| compound | space group | method | estimated band gap Eg [eV] |
|---|---|---|---|
| TlSnGeSeAl₃ | P2₁/m | ML-HSE06 | 0.5 |